Approximate values from a learned model for materials that may not exist (not calculations)

- non-crystalline W72Nb28 (at.%): ML-DFT (r2SCAN) (remark: a learned potential made the glass) formation energy per atom (E_form) 0.35 eV per atom
- glassy In10Ge12Se78 (at.%): ML-r²SCAN+rVV10 (remark: a learned potential made the glass) formation energy per atom (E_form) -0.16 eV per atom
- glassy Hf0.43Zr0.36Al0.21O1.729N0.11: ML-r²SCAN+rVV10 (remark: a learned potential made the glass) formation energy per atom (E_form) -3.47 eV per atom
- glassy (HfO2)0.59(SiO2)0.23(TiO2)0.18: ML-r²SCAN+rVV10 (remark: a learned potential made the glass) formation energy per atom (E_form) -3.46 eV per atom
- amorphous Ca48Ir26Si26 oxide: ML-r²SCAN+rVV10 (remark: a learned potential made the glass) formation energy per atom (E_form) -2.78 eV per atom
- glassy (Y2O3)0.59(B2O3)0.25(Ta2O5)0.16: ML-r²SCAN+rVV10 (remark: a learned potential made the glass) formation energy per atom (E_form) -3.46 eV per atom
- glassy La0.39Y0.31Hf0.3O1.437N0.142: ML-r²SCAN+rVV10 (remark: a learned potential made the glass) formation energy per atom (E_form) -3.56 eV per atom
- glassy SnO2–ZnO–In2O3 (55.8 mol% SnO2, 42.6 mol% ZnO, 1.5 mol% In2O3): ML-r²SCAN+rVV10 (remark: a learned potential made the glass) formation energy per atom (E_form) -1.69 eV per atom
- glassy Hf0.77Si0.17Zr0.06O0.959N0.694: ML-r²SCAN+rVV10 (remark: a learned potential made the glass) formation energy per atom (E_form) -2.72 eV per atom
- glassy B0.96Hf0.04O1.182N0.225: ML-r²SCAN+rVV10 (remark: a learned potential made the glass) formation energy per atom (E_form) -2.31 eV per atom
- non-crystalline Cu77Ti23 (at.%): ML-DFT (r2SCAN) (remark: a learned potential made the glass) formation energy per atom (E_form) 0.00 eV per atom
- amorphous Al63Co23Si14 oxide: ML-r²SCAN+rVV10 (remark: a learned potential made the glass) formation energy per atom (E_form) -2.90 eV per atom
- glassy Ta41Te6Se53 (at.%): ML-r²SCAN+rVV10 (remark: a learned potential made the glass) formation energy per atom (E_form) -0.70 eV per atom
- amorphous Fe69B22Ta9: ML-DFT (r2SCAN) (remark: a learned potential made the glass) formation energy per atom (E_form) 0.01 eV per atom
- amorphous Si61Li21Y18 oxide: ML-r²SCAN+rVV10 (remark: a learned potential made the glass) formation energy per atom (E_form) -3.08 eV per atom
- glassy Se70Ge30: ML-r²SCAN+rVV10 (remark: a learned potential made the glass) formation energy per atom (E_form) -0.18 eV per atom
- glassy Ge44Te25Se31 (at.%): ML-r²SCAN+rVV10 (remark: a learned potential made the glass) formation energy per atom (E_form) -0.05 eV per atom
- glassy Hf0.79La0.15In0.06O1.028N0.578: ML-r²SCAN+rVV10 (remark: a learned potential made the glass) formation energy per atom (E_form) -2.91 eV per atom
- glassy Nb28As10S62 (at.%): ML-r²SCAN+rVV10 (remark: a learned potential made the glass) formation energy per atom (E_form) -0.71 eV per atom
- amorphous Zn67In23Fe10 oxide: ML-r²SCAN+rVV10 (remark: a learned potential made the glass) formation energy per atom (E_form) -1.65 eV per atom
- amorphous Nb77Si11Zr12 oxide: ML-r²SCAN+rVV10 (remark: a learned potential made the glass) formation energy per atom (E_form) -2.93 eV per atom
- glassy As50Zr50: ML-r²SCAN+rVV10 (remark: a learned potential made the glass) formation energy per atom (E_form) -1.03 eV per atom
- glassy (Al2O3)0.176(SiO2)0.294(ZrO2)0.282(TiO2)0.247: ML-r²SCAN+rVV10 (remark: a learned potential made the glass) formation energy per atom (E_form) -3.26 eV per atom
- amorphous Mo76Cu16Fe8: ML-DFT (r2SCAN) (remark: a learned potential made the glass) formation energy per atom (E_form) 0.34 eV per atom
- glassy Fe5As3S92 (at.%): ML-r²SCAN+rVV10 (remark: a learned potential made the glass) formation energy per atom (E_form) -0.01 eV per atom
- amorphous Si81Sr13Zr6 oxide: ML-r²SCAN+rVV10 (remark: a learned potential made the glass) formation energy per atom (E_form) -3.07 eV per atom
- non-crystalline Fe66Nb21Ta13 (at.%): ML-DFT (r2SCAN) (remark: a learned potential made the glass) formation energy per atom (E_form) 0.15 eV per atom
- amorphous Cr86P14: ML-DFT (r2SCAN) (remark: a learned potential made the glass) formation energy per atom (E_form) 0.19 eV per atom
- glassy Ge52As10Te38 (at.%): ML-r²SCAN+rVV10 (remark: a learned potential made the glass) formation energy per atom (E_form) 0.09 eV per atom
- amorphous Al16P8S53Te23: ML-r²SCAN+rVV10 (remark: a learned potential made the glass) formation energy per atom (E_form) -0.41 eV per atom
- glassy Ge0.41Al0.32Y0.27O1.24N0.31: ML-r²SCAN+rVV10 (remark: a learned potential made the glass) formation energy per atom (E_form) -2.43 eV per atom
- amorphous La30Al26Zr24Ni20 oxynitride with 17% N: ML-r²SCAN+rVV10 (remark: a learned potential made the glass) formation energy per atom (E_form) -2.95 eV per atom